ML-r2SCAN+U gives NiCo3F8 [P1] (at 300 K) a heat capacity weighted anharmonic linewidth percent of frequency of 2.64.

ML-r2SCAN gives K2Li3GaO4 [Ibam] (at 300 K) a heat capacity weighted anharmonic linewidth percent of frequency of 3.38.

ML-r2SCAN gives chromium carbide (Cr2C) [R-3m] (at 300 K) a heat capacity weighted anharmonic linewidth percent of frequency of 0.39.

ML-r2SCAN+rVV10 predicts that Ra3Sb2P [P1] (at 300 K) has a heat capacity weighted anharmonic linewidth percent of frequency of 2.12.